Estimated by a model fitted to DFT

Calculations on I_Si with a neighbouring V_Si [-1] in SiC (P63mc) (4H) with ML-predicted r2SCAN yield an activation energy for migration of 4.67 eV.